Estimates, from a fitted model

For each compound: ML-estimated band gap [electron-volts]; ML-estimated bulk modulus B [GPa]; ML-estimated electronic dielectric constant; ML-estimated volume per atom [Å³/atom]; ML-estimated heat of formation [eV per atom]
Bi3Ca3Tb | 0.24 42.0 13 31.5 -1.03
KYSiTe4 | 1.56 19.7 6.8 34.1 -0.98
Ni3WO6 | 2.82 180 4.9 10.25 -1.65
KMgPNa2O5 | 5.94 62 2.4 12.88 -2.62
Mg2VN3 | 2.48 117 5.7 11.89 -1.06
Ag3SBr0.34I0.66 | 1.00 44.2 6.4 23.0 -0.21
SiBiSe | 0.77 29.6 11 27.5 -0.27
K0.8Na0.2Ge5ScO12 | 4.80 92 3.0 13.64 -2.26
As3Ga2K3 | 1.20 26.5 7.2 28.6 -0.55
Al2Ag1.8Li0.2Bi2S3Cl8 | 2.20 24.7 4.6 25.5 -1.10
Sr2MnPb2O7 | 1.44 108 5.6 13.94 -2.06
NaCdB6 | 1.68 117 7.7 10.73 -0.05
Ce0.9Nd0.1ErS3 | 1.39 82 6.9 23.2 -2.38
CrBi2Cl2O11 | 2.95 36.5 4.0 14.81 -0.67
RbYSe2 (space group R-3m) | 3.25 39.3 4.9 30.2 -2.00
ScBr2.88Cl0.12 | 3.84 16.0 3.8 30.5 -1.99